These calculated values have been blurred a little, so none is exact

wurtzite AlN, nearest-neighbour pair of Li occupying one Al site and Mg substituting for Al / approximate HSE06 / binding energy in the neutral charge state 0.05 eV